Estimates from a network trained on simulations for known or invented materials.

[ML-r2SCAN+rVV10] a-TiO₂-HfO₂-Y₂O₃ (30.3 mol% HfO₂ and 12.4 mol% Y₂O₃, balance TiO₂) (remark: a learned potential made the glass): energy of formation = -3.6 eV/atom
[ML-r2SCAN+rVV10] amorphous C97H3 at 3.152 g/cm³ (remark: a learned potential made the glass): energy of formation = 0.6 eV/atom
[ML-r2SCAN+rVV10] amorphous La₂O₃-doped BaO (14.9 mol% La₂O₃) (remark: a learned potential made the glass): energy of formation = -3.0 eV/atom
[ML-r2SCAN+rVV10] amorphous Si41N55O4 at 2.504 g/cm³ (remark: a learned potential made the glass): energy of formation = -1.2 eV/atom
[ML-r2SCAN+rVV10] a-Ta₀.₈₈Nb₀.₁₂O₂.₅ (remark: a learned potential made the glass): energy of formation = -3.0 eV/atom
[ML-r2SCAN+rVV10] a-C₉₅Sn₅ (3.483 g/cm3) (remark: a learned potential made the glass): energy of formation = 0.6 eV/atom
[ML-r2SCAN+rVV10] amorphous Ni55B26La19 oxynitride with 86% N (remark: a learned potential made the glass): energy of formation = -0.9 eV/atom
[ML-r2SCAN+rVV10] a-Sb₄₄Se₄₁Ti₁₅ (remark: a learned potential made the glass): energy of formation = -0.3 eV/atom
[ML-r2SCAN+rVV10] amorphous Si63Y37 oxynitride with 47% N (remark: a learned potential made the glass): energy of formation = -2.4 eV/atom
[ML-r2SCAN+rVV10] a-Si₀.₆₇Ca₀.₃₃OxNy (N/(N+O) = 0.22) (remark: a learned potential made the glass): energy of formation = -2.7 eV/atom
[ML-r2SCAN+rVV10] a-Al₀.₄₂Hf₀.₄₁Y₀.₁₇OxNy (N/(N+O) = 0.32) (remark: a learned potential made the glass): energy of formation = -2.9 eV/atom
[ML-r2SCAN+rVV10] a-Ta₀.₈₂Al₀.₁₂Ga₀.₀₆O₂.₃₂ (remark: a learned potential made the glass): energy of formation = -3.0 eV/atom
[ML-r2SCAN+rVV10] a-In₀.₄₈B₀.₂₇Al₀.₂₅O₁.₅ (remark: a learned potential made the glass): energy of formation = -2.3 eV/atom
[ML-r2SCAN+rVV10] a-Si₀.₆₄Mg₀.₃₆OxNy (N/(N+O) = 0.37) (remark: a learned potential made the glass): energy of formation = -2.2 eV/atom
[ML-r2SCAN+rVV10] amorphous Hf46Sc36Ba18 oxide (remark: a learned potential made the glass): energy of formation = -3.7 eV/atom
[ML-r²SCAN] B₆Nb₂₃Ti₇₁ amorphous alloy (remark: a learned potential made the glass): energy of formation = 0.1 eV/atom